crystal  symmetry  theory  m_h [m_e]
TlGeF3  R3m, rhombohedral  ML-r2SCAN+rVV10  1.04
Ca3Ti3CdBi2Te3O24  C2/m, monoclinic  ML-r²SCAN  3.6